Machine-learning estimates, not calculations

[ML-predicted r²SCAN+rVV10] cubic zirconia (110)/monoclinic Ba3As14 (010): interface separation energy = 0.5 J m-2
[ML-predicted r²SCAN+rVV10] B2 VTc (111)/tetragonal tin (110): interface separation energy = 3.47 J m-2
[ML-predicted r²SCAN+rVV10] cubic HoTl (110)/bcc tungsten (111): interface separation energy = 3.46 J m-2
[ML-predicted r²SCAN+rVV10] Ca(001) on WSi2(101) (molybdenum disilicide structure) (remark: this method has passed no lab check, and failed one on pairs that react): work of interfacial separation per unit area = 2.32 J m-2
[ML-predicted r²SCAN+rVV10] fcc aluminum (111)/trigonal praseodymium oxyselenide (0001) (remark: this method failed a lab check: work of separation): interface separation energy = 1.16 J m-2
[ML-predicted r²SCAN+rVV10] hexagonal palladium silicide (0001)/cubic LaPt2 (111): interface separation energy = 2.91 J m-2
[ML-predicted r²SCAN+rVV10] cubic titanium nitride (100)/tetragonal TiAlN2 (110) [rock salt (100)]: interface separation energy = 3.54 J m-2
[ML-predicted r²SCAN+rVV10] rhombohedral RbHoS2 (10-14)/tetragonal InGaSb2 (100) [zincblende (110)]: interface separation energy = 0.43 J m-2
[ML-predicted r²SCAN+rVV10] bcc niobium (100)/hexagonal niobium nitride (10-10): interface separation energy = 3.8 J m-2
[ML-predicted r²SCAN+rVV10] tetragonal gold(I) iodide (001)/cubic lead selenide (100): interface separation energy = 0.26 J m-2
[ML-predicted r²SCAN+rVV10] orthorhombic nickel germanide (101)/cubic HfRu (110): interface separation energy = 3.72 J m-2
[ML-predicted r²SCAN+rVV10] antifluorite diiridium phosphide (100)/hexagonal tungsten disulfide (0001) (remark: this method failed a lab check: work of separation): interface separation energy = 1.69 J m-2